Properties predicted by machine learning:

## LuAgO3 in Cmc21
ML-r2SCAN+U results
estimated bandgap: 0.63 eV